Q: What does ML-r2SCAN+rVV10 give for La6AlCuSn2O3 (R-3m)?
A: The intraband plasma frequency is 2.00 eV.

Q: What does ML-r2SCAN give for Cu2ZnAu (Pmm2)?
A: The intraband plasma frequency is 8.17 eV.

Task: estimate the ML-r2SCAN result for ScNiRhB2 (I-4m2).
Answer: intraband plasma frequency 4.88 eV

Q: What does ML-r2SCAN give for La2Rh4InSb3 (P-4m2)?
A: The intraband plasma frequency is 3.48 eV.

Q: What does ML-r2SCAN give for Rb4Na2Mn2Au7 (Amm2)?
A: The intraband plasma frequency is 2.23 eV.

Task: estimate the ML-r2SCAN result for LaAgBiO (P3).
Answer: intraband plasma frequency 2.92 eV

Task: estimate the ML-r2SCAN result for CrAlPt (Imma).
Answer: intraband plasma frequency 2.77 eV

Q: What does ML-r2SCAN give for VCoSi5 (P4/mmm)?
A: The intraband plasma frequency is 3.08 eV.

Task: estimate the ML-r2SCAN result for Pd9Sb2Te (P4/mmm).
Answer: intraband plasma frequency 3.85 eV

Task: estimate the ML-r2SCAN result for YVMnGe2 (I-4m2).
Answer: intraband plasma frequency 2.22 eV

Q: What does ML-r2SCAN give for Ti3Fe4Ru (P4/mmm)?
A: The intraband plasma frequency is 3.59 eV.

Q: What does ML-r2SCAN give for Sc9Zn4Ag6Ir2 (P-1)?
A: The intraband plasma frequency is 2.64 eV.

Task: estimate the ML-r2SCAN result for TaCoSi2 (Cmce).
Answer: intraband plasma frequency 2.59 eV

Task: estimate the ML-r2SCAN result for CaAu6F (Pm-3n).
Answer: ħω_p (r²SCAN) 4.69 eV

Task: estimate the ML-r2SCAN+rVV10 result for Bi6IrCu (C2/m).
Answer: intraband plasma frequency 2.96 eV

Q: What does ML-r2SCAN give for ZrPtB (P21/m)?
A: The intraband plasma frequency is 4.38 eV.